Neural-network predictions for possibly hypothetical materials (not calculations):

formula	functional	remark	n-type SBH [eV]
monolayer HfS2 on NiSi2(110)	ML-r2SCAN+rVV10 with HSE06 band edges	this method failed a lab check	0.3